Machine-learning estimates, not calculations

[ML-estimated HSE06] GaSb-I, nearest-neighbor pair of a Fe atom at an interstitial site and As replacing a Ga atom: complex binding energy with E_F at the conduction band's bottom = 0.29 eV
[surrogate HSE06] bixbyite In2O3, one Na atom in an interstitial position with a single Sn atom replacing In as its nearest neighbour: binding energy, neutral complex from neutral partners = -0.34 eV
[surrogate HSE06] h-BN, In_B-V_N complex: complex binding energy, In_B(0) + v_N(0) → In_B–v_N(0) = 4.24 eV
[surrogate HSE06] 4H-SiC [P63mc], Pt on C's site next to interstitial Mn: binding energy (positive if they attract) (between neutral defects) = 1.75 eV
[ML-predicted HSE06] wurtzite GaN [P63mc], Cu on the Ga site next to Si on the Ga site: binding energy in the neutral charge state = 3.13 eV
[ML-estimated HSE06] InGaZnO4 [P2/m], complex of the In_i defect and an extra O atom between lattice sites at nearest-neighbour separation, an ordered alloy: binding energy of the +3 complex = 0.33 eV
[ML-HSE06] monoclinic ZrO2, substitutional S on the O site adjacent to the Si-on-Zr substitution: binding energy (attraction positive) for S_O(0) + Si_Zr(0) → S_O–Si_Zr(0) = 1.62 eV
[ML-estimated HSE06] wurtzite AlN, vacancy on the nitrogen site beside arsenic in place of one nitrogen atom: binding energy for As_N(0) + v_N(-2) → As_N–v_N(-2) = 1.26 eV
[ML-predicted HSE06] germanium, In atom occupying a Ge site next to a Li atom occupying a Ge site: binding energy when E_F lies at the valence band's top = 0.88 eV
[ML-estimated HSE06] 2H-WS2, Ca_W-Ga_W complex: pair binding energy (Ca_W(-1) + Ga_W(-1) → Ca_W–Ga_W(-2)) = 0.48 eV
[ML-predicted HSE06] rutile SnO2 [P42/mnm], 1NN complex of S at a site normally held by O with N at a site normally held by O: complex binding energy, N_O(0) + S_O(+1) → N_O–S_O(+1) = 1.35 eV
[ML-HSE06] anatase TiO2, nearest-neighbor pair of a Sc_Ti substitution and a Na atom occupying a Ti site: equilibrium binding energy at the host's own trapped hole's level = -0.14 eV
[ML-estimated HSE06] polar orthorhombic HfO2, complex of Be at a Hf site and Sc on the Hf site: binding energy (Fermi level at the conduction band's bottom) = -0.18 eV
[ML-predicted HSE06] α-Al2O3, Si_O substitution paired with a Cu atom at an interstitial site: binding energy of the complex formed via Si_O(-2) + Cu_i(+1) → Si_O–Cu_i(-1) = 2.29 eV
[ML-estimated HSE06] β-Ga2O3, As on O's site next to Ca on Ga's site: binding energy (positive if they attract) (As_O(-1) + Ca_Ga(-1) → As_O–Ca_Ga(-2)) = -0.72 eV
[ML-HSE06] cubic diamond (C), complex of Ge on the C site and the C vacancy: stabilization energy of the pair in Ge_C(0) + v_C(-2) → Ge_C–v_C(-2) = 8.46 eV